Surrogate-model predictions (not simulated directly)

orthorhombic AuSn4(001)/cubic SiC2N4(111)
functional: ML-r2SCAN+rVV10 with HSE06 band edges
remark: this method failed a lab check
electron barrier: 3.13 eV

LaPoAs4Rh6 [P-4]
functional: ML-r2SCAN+rVV10
formation energy: -0.62 eV per atom

Ta3Cu5 [Cmmm, no. 65]
functional: ML-r2SCAN meta-GGA
shear modulus: 58 GPa

Zn4SiN4 [P21/m]
functional: ML-r2SCANh
formation energy: -0.37 eV per atom

PdNb2Sn [P42/mmc], (201) surface
functional: ML-DFT (PBEsol)
work function: 4.25 eV

amorphous Nd2Zr2O7 on GaN
functional: ML-r2SCAN with hybrid band edges
remark: a learned potential made the glass; this method failed a lab check; 4f levels left out
electron barrier: 1.54 eV

amorphous silicon strontium oxynitride (Sr/(Si+Sr) = 0.27, N/(N+O) = 0.64)
functional: ML-r2SCAN+rVV10
remark: a learned potential made the glass
density: 3.38 g/cm³

monolayer HfS2 on TiSe2
functional: ML-r2SCAN+rVV10
unrelaxed work of separation: 0.26 J/m²

Sr3Si2 [P43212, no. 96]
functional: ML-r2SCAN meta-GGA
predicted band gap: 0.60 eV

YbAuIn [P-62m, no. 189], (11-21) face
functional: ML-r2SCAN meta-GGA
work function: 3.70 eV

junction between AlxGa1−xSb (x = 0.4375) and AlAs1−xSbx (x = 0.5) (substrate: GaSb(001))
functional: ML-HSE06 + SOC
remark: this method failed a lab check
hole barrier from the first layer into the second: 0.42 eV

junction between SrTiO3 and AgTaxSb1−xO3 (x = 0.25) (substrate: KNbO3(001))
functional: an ML model of a dielectric-dependent hybrid + SOC
remark: this method failed a lab check
electron barrier from the first layer into the second: -1.17 eV

BaSr2Sc16Ti8O48 [P21/c, no. 14]
functional: ML-HSE06 hybrid DFT
predicted band gap: 3.50 eV

Sr3Ti2Pb5O10 [I4/mmm, no. 139]
functional: ML-r2SCAN meta-GGA
formation energy: -2.29 eV per atom

Li6Mn2FeB6 [Pnma, no. 62]
functional: ML-r2SCAN meta-GGA
shear modulus: 54 GPa

Bi2S2Se [R-3m, no. 166], Sm on the Bi site
functional: ML-r2SCAN+rVV10 with HSE06 band edges
remark: further charges may be stable; 4f levels left out
transition level above valence band (+1/0): 0.01 eV